Output of a DFT surrogate (not first-principles results).

With ML-DFT-r2SCAN, we obtain for ZnHfGe3O9 (P-1) a r2SCAN electronic dielectric constant of 4.0.